## TiUO$_{4}$ [I4$_{1}$md]
ML-r²SCAN+U results
optical permittivity ε$_{opt}$: 6.36

## Zn$_{0.8125}$Hg$_{0.1875}$Se/Ga$_{0.875}$Al$_{0.125}$As interface, coherently strained to (001)-oriented Si
ML-HSE06+SOC results
remark: this method failed a lab check
valence-band edge of Hg$_{0.1875}$Zn$_{0.8125}$Se above that of Al$_{0.125}$Ga$_{0.875}$As: -0.56 eV